Within ML-r²SCAN+rVV10 with HSE06 band edges, substitutional Mo on the As site in BaAs₂F₁₂ (space group P1, triclinic) (in the growth that favours it most) (remark: further charges may be stable) is found to have a formation energy with Fermi level in mid gap of 0.47 eV. Within ML-r²SCAN with HSE06 band edges, substitutional Cs on the Ba site in Ga₂BaSi₂O₈ (space group C2/c, monoclinic) (in the growth that favours it most) (remark: further charges may be stable) is found to have a formation energy with Fermi level in mid gap of 0.66 eV. Within ML-r²SCAN with HSE06 band edges, Cr on Sc's site in Sc6WO12 (space group R-3) (in the growth that favours it most) (remark: further charges may be stable) is found to have a formation energy with Fermi level in mid gap of 0.23 eV. Within ML-r²SCAN+rVV10 with HSE06 band edges, substitutional Cl on the S site in Cu₈Mg₃SrBa₄S₁₂ (space group P1̄, triclinic) (in the growth that favours it most) (remark: further charges may be stable) is found to have a formation energy with Fermi level in mid gap of 1.44 eV. Substitutional Te on the Sb site in bytízite (Cu₃SbSe₃) (in the growth that favours it most) was studied in ML-r²SCAN with HSE06 band edges (remark: further charges may be stable), where its formation energy with Fermi level in mid gap equals 1.12 eV. Within ML-r²SCAN+rVV10 with HSE06 band edges, Sb on Te's site in Ag2HgGeTe2S2 (space group C2) (in the growth that favours it most) (remark: further charges may be stable) is found to have a formation energy with Fermi level in mid gap of 0.86 eV. Interstitial C in GaS (space group P63/mmc) was studied in an ML model of the study of a defect (r²SCAN+rVV10, against HSE06's band edges) (remark: further charges may be stable), where its defect's formation energy in mid-gap, under the growth that favours it equals 3.90 eV. Substitutional Te on the Sb site in GeSb₄S₇ (space group P2₁/m, monoclinic) (in the growth that favours it most) was studied in ML-r²SCAN+rVV10 with HSE06 band edges (remark: further charges may be stable), where its formation energy with Fermi level in mid gap equals 0.57 eV.